Machine-learning estimates, not calculations

## CdTe (space group F-43m), interstitial Si diffusion, zinc-blende, charge +2
ML-estimated HSE06 results
migration enthalpy: 0.89 eV

## rutile SnO2, H interstitial carrying total charge -1
surrogate r2SCAN results
migration barrier: 0.8 eV

## monoclinic HfO2, interstitial Cu with charge -1
surrogate r2SCAN results
kinetic barrier to long-range diffusion: 2.02 eV

## NiSi (space group Pnma), F migration by the interstitial mechanism, orthorhombic
ML-predicted r2SCAN results
long-range migration barrier: 0.55 eV

## Si (space group Fd-3m), Mn migration by the interstitial mechanism, diamond-cubic, charge +3
ML-HSE06 results
migration barrier: 0.93 eV

## AlAs, Si atom at an interstitial site in charge state 0, zinc-blende
surrogate r2SCAN results
long-range migration barrier: 0.89 eV

## Rh (space group Fm-3m), N migration by the vacancy mechanism, fcc, on Rh's site, paired with a vacancy of Rh
ML-r2SCAN results
hopping barrier for long-range diffusion: 1.33 eV

## AlN, P_int^+1, wurtzite
ML-r2SCAN results
activation energy for migration: 1.16 eV

## In2O3, Lu atom at an interstitial site carrying total charge +3, bixbyite
ML-predicted HSE06 results
migration barrier: 1.79 eV

## SiO2, Ag interstitial [+2], α-quartz
ML-predicted HSE06 results
long-range migration barrier: 0.17 eV

## zinc-blende ZnTe, C_Te + V_Te complex, q = -2
ML-r2SCAN results
migration barrier: 2.04 eV

## Ga2O3 (space group C2/m), +3 state of Pd_i, β-phase
ML-predicted HSE06 results
energy barrier for diffusion (excluding formation): 0.96 eV